| compound | symmetry | theory | density of states at the Fermi level [per eV per atom] |
|---|---|---|---|
| YIn<sub>2</sub>Te<sub>4</sub> | C2/m | ML-r2SCAN+rVV10 | 0.265 |